Surrogate-model predictions

compound & space group & case & functional & remark & result \\
\hline
InGaZnO4 & P2/m & Cd on In's site next to La on In's site, an ordered alloy & ML-HSE06 hybrid DFT & - & binding energy of the complex (Fermi level in the middle of the gap, positive = bound) 0.08 eV \\
HfO2 & No. 29 & vacancy–oxygen defect pair (V_Hf–O_i) & estimated HSE06 hybrid DFT & shallow levels aren't counted & (0/2+) level relative to the valence band maximum 1.09 eV \\
GaN & - & boron–chlorine defect pair (B_Ga–Cl_N) & ML-estimated HSE06 hybrid DFT & shallow levels aren't counted & (0/2+) level relative to the valence band maximum 2.94 eV \\
monoclinic ZrO2 & P21/c & Cd on Zr's site next to Re on Zr's site & estimated HSE06 hybrid DFT & shallow levels aren't counted & (+/3+) level relative to the valence band maximum 0.58 eV \\
Si & - & chlorine–sodium defect pair (Cl_i–Na_i) & ML-estimated HSE06 hybrid DFT & shallow levels aren't counted & (0/+) level relative to the valence band maximum 0.86 eV \\
Si2N2O & Cmc21 & Te migration by the vacancy mechanism, orthorhombic, on N's site, paired with a vacancy of N, charge +2 & surrogate r2SCAN meta-GGA & - & migration barrier 4.37 eV \\
Ag & - & diffusion of silver-site beryllium via silver vacancies & ML-predicted r2SCAN meta-GGA & - & migration barrier 0.45 eV \\
zinc-blende BN & No. 216 & diffusion of nitrogen-site chlorine via nitrogen vacancies, charge state +3 & ML-predicted HSE06 hybrid DFT & - & migration barrier 7.08 eV \\
zinc-blende ZnS & No. 216 & gallium–yttrium defect pair (Ga_Zn–Y_Zn) & ML-HSE06 hybrid DFT & shallow levels aren't counted & (0/2+) level relative to the valence band maximum 2.61 eV \\
3C-SiC & F-43m & Au on Si's site next to Be on Si's site & ML-HSE06 hybrid DFT & - & binding energy of the complex (Fermi level at the conduction band minimum, positive = bound) -1.14 eV \\
diamond (C) & - & vacancy–nitrogen defect pair (V_C–N_i) & surrogate HSE06 hybrid DFT & shallow levels aren't counted & (-/0) level relative to the valence band maximum 2.64 eV \\
zircon-type HfSiO4 & - & tin–zinc defect pair (Sn_Si–Zn_Si) & surrogate HSE06 hybrid DFT & shallow levels aren't counted & (4-/2-) level relative to the valence band maximum 6.29 eV \\
zinc-blende SiGe & No. 216 & carbon–palladium defect pair (C_Si–Pd_Si), an ordered alloy & estimated HSE06 hybrid DFT & shallow levels aren't counted & (-/0) level relative to the valence band maximum 0.52 eV \\
ZnTe & - & tantalum diffusing interstitially, charge state -1 & ML-predicted HSE06 hybrid DFT & - & migration barrier 1.45 eV \\
β-Si3N4 & - & arsenic–lanthanum defect pair (As_N–La_Si) & estimated HSE06 hybrid DFT & - & binding energy of the complex (As_N^{+} + La_Si^{0} ⇌ (As_N-La_Si)^{+}, positive = bound) 2.09 eV \\
molybdenite (MoS2) & No. 194 & niobium–strontium defect pair (Nb_Mo–Sr_Mo) & ML-HSE06 hybrid DFT & shallow levels aren't counted & (2-/-) level relative to the valence band maximum 0.81 eV \\
AlN & - & phosphorus diffusing interstitially, charge state +1 & ML-predicted r2SCAN meta-GGA & - & migration barrier 1.25 eV \\
hexagonal La2O3 & P-3m1 & Si on La's site next to interstitial vanadium (V, which isn't a vacancy) & ML-estimated HSE06 hybrid DFT & - & binding energy of the complex (Si_La^{-} + vanadium_i^{0} ⇌ (Si_La-vanadium_i)^{-}, positive = bound) 1.57 eV \\
zircon (ZrSiO4) & - & iron–manganese defect pair (Fe_Si–Mn_i) & ML-predicted HSE06 hybrid DFT & shallow levels aren't counted & (-/0) level relative to the valence band maximum 4.45 eV \\
GaAs & - & fluorine–iron defect pair (F_As–Fe_i) & ML-estimated HSE06 hybrid DFT & - & binding energy of the complex (Fermi level in the middle of the gap, positive = bound) 0.57 eV \\
Ge & - & lithium–lithium defect pair (Li_i–Li_i) & surrogate HSE06 hybrid DFT & - & binding energy of the complex (Li_i^{+} + Li_i^{+} + 2 e⁻ ⇌ (Li_i-Li_i)^{0}, positive = bound) 0 eV \\
HfZrO4 & No. 7 & barium–iron defect pair (Ba_Zr–Fe_Hf), an ordered alloy & surrogate HSE06 hybrid DFT & - & binding energy of the complex (Ba_Zr^{2-} + Fe_Hf^{-} ⇌ (Ba_Zr-Fe_Hf)^{3-}, positive = bound) 0.09 eV \\
quartz (SiO2) & No. 154 & lithium–silicon defect pair (Li_Si–Si_O) & estimated HSE06 hybrid DFT & shallow levels aren't counted & (2+/3+) level relative to the valence band maximum 1.69 eV \\
InGaAs2 & P-4m2 & Li migration by the interstitial mechanism, ordered zinc-blende, charge +1 & ML-estimated r2SCAN meta-GGA & - & migration barrier 0.47 eV \\